A fitted model's guesses (not calculations):

When Al0.875Ga0.125P0.6875Sb0.3125/Al0.625Ga0.375As0.8125P0.1875 on GaP0.25Sb0.75(110) is calculated with ML-HSE06 with spin–orbit coupling, the predicted bandgap of Al0.625Ga0.375As0.8125P0.1875 is 1.2 eV.
When a Ga0.5625Al0.4375N/Mg0.25Cd0.0625Zn0.6875O heterostructure (substrate: AlN(0001)) is calculated with ML-HSE06 with spin–orbit coupling, the predicted bandgap of Mg0.25Cd0.0625Zn0.6875O is 2.9 eV.
When an In0.375Ga0.625P0.125Sb0.875/AlSb0.625P0.375 heterostructure (substrate: InAs0.75P0.25(001)) is calculated with ML-HSE06 with spin–orbit coupling, the predicted bandgap of AlP0.375Sb0.625 is 1.2 eV.
We ran ML-HSE06 with spin–orbit coupling on a Cd0.6875Zn0.3125Se/InP heterostructure (substrate: GaSb(001)) and found that its predicted bandgap of InP is 1.0 eV.
We ran ML-HSE06 with spin–orbit coupling on CdS0.125Te0.875/Hg0.4375Cd0.5625Te on CdSe0.3125Te0.6875(001) and found that its predicted bandgap of Hg0.4375Cd0.5625Te is 0.50 eV.
We ran ML-HSE06 with spin–orbit coupling on GaP/GaAs on AlAs0.75P0.25(001) and found that its predicted bandgap of GaAs is 1.3 eV.
We ran ML-HSE06 with spin–orbit coupling on a Zn0.9375Mg0.0625O/Ga0.6875Al0.3125N heterostructure (substrate: Al0.0625Ga0.9375N(0001)) and found that its predicted bandgap of Al0.3125Ga0.6875N is 3.6 eV.
When GaP/In0.5Ga0.5As on GaAs(001) is calculated with ML-HSE06 with spin–orbit coupling, the predicted bandgap of In0.5Ga0.5As is 0.8 eV.
When a GaP/Al0.25Ga0.75As0.8125Sb0.1875 heterostructure (substrate: In0.375Al0.625As(001)) is calculated with ML-HSE06 with spin–orbit coupling, the predicted bandgap of Al0.25Ga0.75As0.8125Sb0.1875 is 1.1 eV.
When a CdSe/Mg0.5625Zn0.4375Te heterostructure (substrate: Zn0.375Cd0.625Te(001)) is calculated with ML-HSE06 with spin–orbit coupling, the predicted bandgap of Zn0.4375Mg0.5625Te is 2.4 eV.
When Al0.125Ga0.875As/In0.5625Ga0.4375As on GaAs(001) is calculated with ML-HSE06 with spin–orbit coupling, the predicted bandgap of In0.5625Ga0.4375As is 0.7 eV.
We ran ML-HSE06 with spin–orbit coupling on an In0.25Ga0.75As0.6875Sb0.3125/Mg0.0625Zn0.9375Te heterostructure (substrate: InP(001)) and found that its predicted bandgap of Zn0.9375Mg0.0625Te is 1.9 eV.